# Values estimated by a neural network for real and hypothetical materials (not calculations)

[ML-r²SCAN+rVV10 with HSE06 band edges] single-layer α-In2Se3 (octahedral In down)/NiTe2 (remark: this method failed a lab check): barrier height ΦBn = -0.3 eV
[ML-r²SCAN+rVV10] YSF(0001) [P6_3/mmc] with a Rb2O(111) [Fm-3m] overlayer (remark: this method failed a lab check): W_sep = 0.6 J/m²
[ML-r²SCAN+D3] melt-quenched amorphous Ge-Se-Te-Si-Ga (26 at.% Se, 18 at.% Te, 6 at.% Si and 5 at.% Ga, balance Ge) (remark: a learned potential made the glass): form. energy = -0.1 eV per atom
[ML-r²SCAN+rVV10] Bi in R-3m, dilute Ca solute: solution energy referenced to the solute's elemental chemical potential = -1.0 eV